ML estimates for real and hypothetical materials (not calculations):

Formula & Symmetry & System & Functional & Remark & Result \\
\hline
K6H5F & C2/m & - & ML-r²SCAN & - & effective mass of electrons 0.77 m_0 \\
CsRb3LiH13Os2 & P-1 & Se on H's site & ML-r²SCAN with HSE06 band edges & further charges may be stable & trap level Et − Ev (+/0) 1.65 eV \\
indium aluminum nitride InAl2N3 & Cmc21, orthorhombic & - & ML-r²SCAN & - & high-frequency relative permittivity 4.96 \\
La9As4Se3N3 & P63/mmc, hexagonal & - & ML-r²SCAN+rVV10 & without LO-TO splitting & maximum zone-center phonon frequency (no LO-TO splitting) 497 1/cm \\
GaAs0.75Sb0.25/GaAs0.5P0.5 on GaAs(001) & - & - & ML-HSE06 with spin–orbit coupling & this method failed a lab check & Ec(GaAs0.5P0.5) - Ec(GaAs0.75Sb0.25) 0.25 eV \\
La2BeGeSiB & P63mc, hexagonal & - & ML-r²SCAN & - & estimated electronic band gap 0.00 eV \\
Np7Nb6Mo14O43 & P42/mnm & - & ML-r²SCAN & - & estimated electronic band gap 0.04 eV \\
Ca2AsSi & Amm2 & - & ML-r²SCAN & - & Drude plasma frequency 2.54 eV \\
Cu2AlBS4 & I-4, tetragonal & Ti_Al & ML-r²SCAN with HSE06 band edges & further charges may be stable & trap level Et − Ev (0/-) 2.47 eV \\
lanthanum tungsten oxide La2WO6 & P-3, trigonal & (0001) facet, from the bulk band edges & ML-r²SCAN & - & ionisation energy 6.09 eV \\
lanthanum gold oxide LaAu2O4 & C2/c, monoclinic & - & ML-r²SCAN & - & estimated electronic band gap 0.71 eV \\
Ca2TiSnSi2O10 & P-1, triclinic & Cl_O, in the growth environment that most promotes this defect & ML-r²SCAN with HSE06 band edges & further charges may be stable & formation energy for EF in the middle of the band gap 1.01 eV \\
intermetallic Nb5Na2La2 & P4/mmm, tetragonal & - & ML-r²SCAN+rVV10 & - & bulk modulus B0 40.8 GPa \\
interface between Hf5Si3 and Si(110), with N segregation & - & - & ML-r²SCAN & - & interfacial energy γ 0.34 J/m2 \\
cesium strontium chloride Cs2Sr3Cl8 & C2/m, monoclinic & - & ML-r²SCAN+rVV10 & - & effective mass of electrons 0.48 m_0 \\
film of CoAl(110) on ZnO(11−20) & - & - & ML-r²SCAN+rVV10 with HSE06 band edges & - & Ec − EF at the interface -0.10 eV \\
amorphous SiO2/HfO2 stack with an oxide layer whose cations are 50% barium and 50% zirconium & - & - & ML-r²SCAN & a learned potential made the glass; this method failed a lab check; the HfO2 is largely crystalline & ΔVth -0.860 V \\
europium palladium telluride EuPdTe & Pnma, orthorhombic & - & ML-r²SCAN & - & G 24.3 GPa \\
Cd0.9375Mg0.0625S/Al0.375Ga0.625Sb on InAs(001) & - & - & ML-HSE06 with spin–orbit coupling & this method failed a lab check & Ec(Al0.375Ga0.625Sb) - Ec(Cd0.9375Mg0.0625S) 0.92 eV \\
Al3Si/amorphous HfO2 & - & - & ML-r²SCAN & a learned potential made the glass; this method failed a lab check & EWF 3.48 eV \\
C24H40CoN2Si2 & P-1 & - & ML-r²SCAN+rVV10 & - & effective hole mass 20.5 m_0 \\
Ni2GePt2 & Fm-3m, cubic & - & ML-r²SCAN & - & Drude plasma frequency 4.66 eV \\
amorphous Si0.69Hf0.31Ox & - & - & ML-r²SCAN & a learned potential made the glass & static k value 6.45 \\
hexagonal AlN(0001)A/cubic TiPtGe(110) & - & - & ML-r²SCAN+rVV10 with HSE06 band edges & - & Ev(AlN) - Ev(TiPtGe) -2.26 eV \\
film of CuPd(110) on Mg-terminated KMgF3(001) & - & - & ML-r²SCAN+rVV10 with HSE06 band edges & - & Ec − EF at the interface 4.93 eV \\
CaHfAs4Si4 & P4/mmm, tetragonal & - & ML-r²SCAN & - & Drude plasma frequency 4.30 eV \\
Ba3Al3SnBiO11 & Cm & - & ML-HSE & - & high-frequency relative permittivity 3.45 \\
zinc manganese zirconium oxide ZnMnZr2O6 & R3, rhombohedral & - & ML-r²SCAN+U & - & effective mass of electrons 0.98 m_0 \\
amorphous As23In71Ta6 & - & - & ML-r²SCAN & a learned potential made the glass & static k value 26.7 \\
Ag3CrBr2F6 & P-1, triclinic & - & ML-r²SCAN+U & - & Drude plasma frequency 1.16 eV \\
potassium heptafluoroprotactinate(V) & C2/c, monoclinic & - & ML-r²SCAN+rVV10 & - & bulk modulus B0 45.6 GPa \\
intermetallic Lu2NiIn2Sn4 & Cmmm, orthorhombic & (010) facet & ML-r²SCAN & - & surface energy 0.82 J/m2 \\